These calculated values have been blurred a little, so none is exact

With approximate hybrid DFT (HSE06), we obtain for a defect pair of substitutional C on the O site and substitutional La on the Hf site in ordered Hf0.5Zr0.5O2 (Pc, monoclinic) (atomically ordered alloy) a transition level (+/-) above Ev of 3.87 eV.
With approximate hybrid DFT (HSE06), we obtain for a defect pair of substitutional Ge on the Si site and the Si vacancy in alpha-quartz silica (remark: Ge_Si–v_Si(-2) can rearrange into a lower defect; Ge_Si–v_Si(-2) may not be converged; Ge_Si–v_Si(-4) has rearranged away from the named sites; Ge_Si–v_Si(-4) may not be converged; Ge_Si–v_Si can rearrange into a lower defect) a transition level (2-/4-) above Ev of 5.77 eV.
With approximate hybrid DFT (HSE06), we obtain for a defect pair of substitutional La on the Zr site and substitutional N on the O site in monoclinic zirconia a transition level (3+/+) above Ev of 2.05 eV.
Calculations on La on Hf's site next to Mg on Hf's site in HfO2 (Pca21) with approximate hybrid DFT (HSE06) yield a transition level (-/3-) above Ev of 1.5 eV.